Estimates for ideal, clean interfaces

surrogate r2SCAN+rVV10 gives Pbca PdSe2(001) on P-43n Ag3PO4(100) a work of separation W_sep of 0.8 J m⁻².
surrogate r2SCAN+rVV10 gives tetragonal NbPd3(001)/β-In2S3(001) (remark: this method failed a lab check: work of separation) a work of separation W_sep of 2.2 J m⁻².
surrogate r2SCAN+rVV10 gives cubic Fe4N(111)/tetragonal CoPt(100) a work of separation W_sep of 4.9 J m⁻².
surrogate r2SCAN+rVV10 predicts that tetragonal BaNb4O6(001)/cubic TiC(100) has a work of separation W_sep of 2.8 J m⁻².
surrogate r2SCAN+rVV10 predicts that orthorhombic HfSi2(010)/hexagonal LaCu2(0001) has a work of separation W_sep of 3.3 J m⁻².
surrogate r2SCAN+rVV10 predicts that bcc Mo(110)/rhombohedral SbI3(0001) (remark: this method failed a lab check: work of separation) has a work of separation W_sep of 1.7 J m⁻².
surrogate r2SCAN+rVV10 gives fcc Cu(111)/tetragonal Mo5Si3(110) a work of separation W_sep of 3.5 J m⁻².
surrogate r2SCAN+rVV10 predicts that I4/mcm Mo5Si3(101) on P21/c TaON(100) (remark: this method failed a lab check: work of separation) has a work of separation W_sep of 2.1 J m⁻².
surrogate r2SCAN+rVV10 predicts that zinc-blende BeTe(110)/monoclinic Cu2SiSe3(010) has a work of separation W_sep of 1.2 J m⁻².
surrogate r2SCAN+rVV10 gives tetragonal V8N(110)/anti-ThCr2Si2-type Gd2BiO2(001) a work of separation W_sep of 3.2 J m⁻².
surrogate r2SCAN+rVV10 predicts that orthorhombic Cr3C2(001)/rhombohedral MgPdF6(01-12) (remark: this method failed a lab check: work of separation) has a work of separation W_sep of 4.4 J m⁻².
surrogate r2SCAN+rVV10 gives R-3 CrCl3(0001) on R-3 CaPtF6(01-12) a work of separation W_sep of 0.2 J m⁻².